Machine-learning estimates, not calculations

Task: estimate the ML-r2SCAN meta-GGA result for Ca_i diffusion in tetragonal zirconium oxide [P4_2/nmc] (q = +2).
Answer: migration barrier 2.03 eV

Q: What does surrogate r2SCAN meta-GGA give for P_i diffusion in wurtzite zinc(II) oxide [P6_3mc] (q = +1)?
A: The migration barrier is 1.21 eV.

Task: estimate the estimated r2SCAN meta-GGA result for vacancy-assisted diffusion of substitutional Ti on Si sites in 3C-carborundum [F-43m] (q = -2).
Answer: migration barrier 4.14 eV

Task: estimate the surrogate r2SCAN meta-GGA result for Fe_i diffusion in rutile stannic oxide [P4_2/mnm] (q = +3).
Answer: migration barrier 0.53 eV

Task: estimate the estimated r2SCAN meta-GGA result for Sn_i diffusion in zinc-blende ZnTe [F-43m] (q = +1).
Answer: migration barrier 0.87 eV

Q: What does estimated HSE06 hybrid DFT give for Br migration by the interstitial mechanism in GaSb [F-43m] (zinc-blende, charge -1)?
A: The migration barrier is 0.94 eV.

Q: What does estimated r2SCAN meta-GGA give for Co migration by the interstitial mechanism in SnO [P4/nmm] (tetragonal, charge +1)?
A: The migration barrier is 0.68 eV.

Q: What does estimated r2SCAN meta-GGA give for Mn migration by the interstitial mechanism in Si2N2O [Cmc21] (orthorhombic, charge +2)?
A: The migration barrier is 0.44 eV.

Task: estimate the estimated r2SCAN meta-GGA result for Fe migration by the interstitial mechanism in HfZrO4 [Pc] (ordered ferroelectric, charge +2).
Answer: migration barrier 2.59 eV

Task: estimate the ML-predicted r2SCAN meta-GGA result for Sn_i diffusion in zircon-type ZrSiO4 [I4_1/amd] (q = +2).
Answer: migration barrier 0.59 eV

Q: What does ML-r2SCAN meta-GGA give for F_i diffusion in bixbyite yttrium(III) oxide [Ia-3] (q = +1)?
A: The migration barrier is 2 eV.

Q: What does surrogate r2SCAN meta-GGA give for vacancy-assisted diffusion of substitutional W on Al sites in θ-aluminium oxide [C2/m] (q = 0)?
A: The migration barrier is 3 eV.

Q: What does ML-estimated r2SCAN meta-GGA give for Ni migration by the vacancy mechanism in GaP [F-43m] (zinc-blende, on Ga's site, paired with a vacancy of Ga, charge 0)?
A: The migration barrier is 2.29 eV.

Q: What does ML-predicted r2SCAN meta-GGA give for Co migration by the interstitial mechanism in AlAs [F-43m] (zinc-blende, charge +1)?
A: The migration barrier is 0.63 eV.

Task: estimate the ML-r2SCAN meta-GGA result for Zr migration by the interstitial mechanism in La2O3 [P-3m1] (hexagonal, charge +2).
Answer: migration barrier 1.62 eV

Task: estimate the ML-estimated r2SCAN meta-GGA result for vacancy-assisted diffusion of substitutional Cl on O sites in rock-salt magnesia [Fm-3m] (q = -1).
Answer: migration barrier 5.03 eV

Q: What does ML-HSE06 hybrid DFT give for Ta_i diffusion in zinc-blende cadmium(II) telluride [F-43m] (q = +1)?
A: The migration barrier is 1.13 eV.

Task: estimate the ML-predicted r2SCAN meta-GGA result for I_i diffusion in zinc-blende gallium(III) arsenide [F-43m] (q = +1).
Answer: migration barrier 1.18 eV

Q: What does ML-r2SCAN meta-GGA give for Ta migration by the vacancy mechanism in YOF [R-3m] (rhombohedral, on Y's site, paired with a vacancy of Y, charge -1)?
A: The migration barrier is 3.48 eV.

Task: estimate the ML-r2SCAN meta-GGA result for F_i diffusion in rutile titania [P4_2/mnm] (q = +1).
Answer: migration barrier 1.54 eV

Q: What does ML-predicted r2SCAN meta-GGA give for Mo_i diffusion in wurtzite beryllia [P6_3mc] (q = 0)?
A: The migration barrier is 1.64 eV.

Q: What does ML-estimated r2SCAN meta-GGA give for vacancy-assisted diffusion of substitutional Cd on Ge sites in diamond-cubic germanium [Fd-3m] (q = 0)?
A: The migration barrier is 1.27 eV.

Q: What does ML-r2SCAN meta-GGA give for vacancy-assisted diffusion of substitutional Cl on N sites in hexagonal boron nitride [P6_3/mmc] (q = -1)?
A: The migration barrier is 5.78 eV.

Task: estimate the ML-r2SCAN meta-GGA result for W migration by the interstitial mechanism in HfSiO4 [I41/amd] (zircon-type, charge +4).
Answer: migration barrier 1.2 eV

Task: estimate the estimated r2SCAN meta-GGA result for vacancy-assisted diffusion of substitutional Te on O sites in tetragonal strontium titanium oxide [I4/mcm] (q = +2).
Answer: migration barrier 1.49 eV

Q: What does ML-HSE06 hybrid DFT give for Y migration by the interstitial mechanism in ZnS [F-43m] (zinc-blende, charge +3)?
A: The migration barrier is 1.49 eV.

Task: estimate the ML-HSE06 hybrid DFT result for Fe_i diffusion in garnet Y3Al5O12 [Ia-3d] (q = 0).
Answer: migration barrier 0.44 eV

Q: What does ML-estimated HSE06 hybrid DFT give for Fe_i diffusion in ordered zinc-blende InGaAs2 [P-4m2] (q = 0)?
A: The migration barrier is 0.4 eV.

Q: What does ML-predicted r2SCAN meta-GGA give for Pd migration by the interstitial mechanism in BAs [F-43m] (zinc-blende, charge +1)?
A: The migration barrier is 1.24 eV.

Task: estimate the ML-HSE06 hybrid DFT result for P migration by the interstitial mechanism in GaN [P63mc] (wurtzite, charge +5).
Answer: migration barrier 2.46 eV

Q: What does ML-HSE06 hybrid DFT give for W_i diffusion in bixbyite scandium(III) oxide [Ia-3] (q = +3)?
A: The migration barrier is 2.3 eV.

Q: What does ML-predicted r2SCAN meta-GGA give for S_i diffusion in zinc-blende ZnSe [F-43m] (q = -2)?
A: The migration barrier is 1.16 eV.